Estimated by a model fitted to DFT

crystal & symmetry & case & method & result \\
\hline
diamond cubic Si & Fd-3m & nearest-neighbour pair of one W atom in place of a host Si atom and Sn occupying one Si site & ML-predicted HSE06 & binding energy (positive if they attract) (between neutral defects) 0.09 eV \\
C & Fd-3m & Pd_C-Na_i pair & ML-HSE06 & neutral binding energy 4.47 eV \\
α-Al2O3 & - & one Sn atom in place of a host Al atom directly beside Ca at a site normally held by Al & ML-predicted HSE06 & association energy for Ca_Al(-1) + Sn_Al(-1) → Ca_Al–Sn_Al(-2) -0.17 eV \\
4H-SiC & - & complex of interstitial fluorine and an extra, interstitial nitrogen atom & estimated HSE06 & association energy for F_i(-1) + N_i(+1) → F_i–N_i(0) 1.81 eV \\